Surrogate-model predictions

| formula | symmetry | system | functional | result |
|---|---|---|---|---|
| CdTe | - | Cu_Cd with a neighbouring V_Cd carrying total charge -3, zinc-blende | surrogate r2SCAN | migration enthalpy 1.45 eV |
| GaSb | - | Ca_Ga-V_Ga pair in charge state +2, zinc-blende | surrogate r2SCAN | long-range migration barrier 1.77 eV |
| YF3 | Pnma | 0 state of mobile interstitial Pt, orthorhombic | ML-predicted r2SCAN | migration barrier 1.1 eV |
| zinc-blende GaAs | - | W atom at an interstitial site carrying total charge 0 | ML-r2SCAN | activation energy for migration 1.19 eV |
| Al2O3 | C2/m | +2 state of the interstitial Fe atom, θ-phase | surrogate r2SCAN | activation energy for migration 0.61 eV |
| GeO2 | P42/mnm | interstitial platinum diffusion, rutile, charge +1 | surrogate HSE06 | migration energy 0.74 eV |
| ZnS | F-43m | Mo migration by the interstitial mechanism, zinc-blende, charge +1 | ML-predicted r2SCAN | migration barrier 1 eV |
| TiO2 | P42/mnm | Mn migration by the vacancy mechanism, rutile, on Ti's site, paired with a vacancy of Ti, charge -1 | estimated r2SCAN | kinetic barrier to long-range diffusion 2.18 eV |
| Cu2O | Pn-3m | interstitial iron diffusion, cuprite, charge +2 | estimated r2SCAN | migration barrier 0.54 eV |
| In2O3 | Ia-3 | palladium migration by the interstitial mechanism, bixbyite, charge 0 | surrogate r2SCAN | long-range migration barrier 0.75 eV |
| Y3Al5O12 | Ia-3d | migration of interstitial Br, garnet, charge -1 | ML-estimated r2SCAN | migration barrier 1.1 eV |
| SiC | F-43m | magnesium hopping via vacancies, 3C, on Si's site, paired with a vacancy of Si, charge +2 | estimated r2SCAN | hopping barrier for long-range diffusion 5.26 eV |
| Si3N4 | P63/m | +3 state of B atom at an interstitial site, β-phase | estimated r2SCAN | hopping barrier for long-range diffusion 0.65 eV |
| BAs | - | K on the B site paired with a B vacancy carrying total charge +1, zinc-blende | ML-predicted r2SCAN | energy barrier for diffusion (excluding formation) 3.56 eV |
| WSe2 | - | B interstitial in the +1 charge state, bulk 2H | ML-estimated HSE06 | long-range migration barrier 1.16 eV |
| BeO | P63mc | Ga_int in the +1 charge state, wurtzite | surrogate HSE06 | rate-limiting migration barrier 0.83 eV |
| Ga2O3 | C2/m | Si interstitial in charge state 0, β-phase | ML-predicted r2SCAN | rate-limiting migration barrier 0.59 eV |
| Ge | Fd-3m | migration of interstitial Cl, diamond-cubic, charge -1 | estimated r2SCAN | hopping barrier for long-range diffusion 1.24 eV |
| diamond | - | La(C) diffusing via V(C), q = -2 | ML-predicted r2SCAN | migration barrier 8.65 eV |
| BN | F-43m | Ba_B bound to a nearest-neighbour B vacancy in charge state -4, zinc-blende | ML-r2SCAN | migration energy 3.93 eV |
| LaAlO3 | R-3c | Lu in interstitial configuration carrying total charge +3, rhombohedral | surrogate HSE06 | diffusion barrier 2.23 eV |
| AlAs | F-43m | migration of interstitial W, zinc-blende, charge +2 | ML-predicted r2SCAN | activation energy for migration 1.24 eV |
| NiSi2 | - | vacancy-assisted Al on Si sites (with V_Si), fluorite-type | estimated r2SCAN | migration barrier 1.77 eV |
| ZnSe | - | interstitial Hf atom, q = +4, zinc-blende | surrogate r2SCAN | migration energy 1.66 eV |